These calculated values have been blurred a little, so none is exact

monoclinic hafnium oxide in P2₁/c, Y at the Hf position complexed with F at the O position by approximate HSE (remark: at or just beyond a band edge in HSE06) → E(-/2-) - E_VBM 5.73 eV
baddeleyite (zirconia), Ta at the Zr position complexed with Ge at the Zr position by approximate HSE → E(2+/+) - E_VBM 0.21 eV